Machine-learning estimates, not calculations

When diffusing Mo interstitials [+3] in monoclinic ZrO2 is calculated with estimated HSE06, the migration energy is 2.52 eV.